These calculated values have been blurred a little, so none is exact

With approximate HSE, we obtain for Heᵢ migration in zinc-blende CdTe in F4̄3m, No. 216 (q = 0) a migration barrier (in all three dimensions) of 0.5 eV.

Calculations on F on O's site next to Si on Zr's site in monoclinic ZrO2 in P21/c with approximate HSE yield a transition level above valence band (+1/-1) of 4.77 eV.